Estimates, from a fitted model

Columns: ML-estimated average atomic volume [Å³ per atom]; ML-estimated heat of formation [eV/atom]; ML-estimated Debye temperature [kelvins]
LiGdHfSe4 (lithium gadolinium hafnium selenide): 24.7 -1.72 212
C3Si (Pm-3n): 9.75 0.13 1139
Mn2Hg2H2Se2O11: 12.85 -1.11 245
CuCl4Br2O8 (Pbca): 17.94 -0.19 178
EuPd intermetallic: 24.8 -0.76 173
PrV2ClO9 (Pbcm): 14.69 -2.18 321
Er2GaSi2: 19.52 -0.74 332
BaLu4O4 (barium lutetium oxide): 17.18 -2.92 301
Ge1.01Se0.04Te0.96: 27.1 -0.22 215
La24Al136 intermetallic: 20.5 -0.30 423
KP2HO6: 13.33 -2.29 363
Ta5As4Pd4: 15.89 -0.48 254
Ag2Sn(AsO3)2: 14.23 -1.20 271
RbHoZnTe3 (rubidium holmium zinc telluride): 33.9 -1.22 157
Rb3Hf3P5S20: 25.9 -1.02 199
FeTlCl4 (iron thallium chloride): 27.5 -1.11 153
Ho21Bi7Co8C12 (holmium bismuth cobalt carbide): 19.38 -0.65 266
Be4LiO7Sb: 8.39 -2.65 755
Er2RuSi2 (erbium ruthenium silicide): 18.97 -0.88 336
CrH9N3O3: 8.49 -0.73 415
K3CoC2BrO6: 16.28 -1.80 307
BaCrSnP3O12: 13.42 -2.58 435
RuHSeF10: 13.82 -1.75 193
Pd0.05Sb3Ni0.95 (Im-3): 23.1 -0.17 243
Cs7V2ITe8O32 (Pmmn): 17.18 -1.61 275
Sr4SbPO: 28.2 -1.74 270
ZnSiH8O4Cl6: 15.39 -1.30 233
CeO2N0.0025Cl0.0017: 13.26 -3.78 455
Mn3SiH6C6O14: 11.99 -1.39 378
K10BeAs2P2: 34.5 -0.50 205
Pr3O (praseodymium oxide): 25.2 -1.49 215
Ba2MnCoO6: 13.26 -2.32 368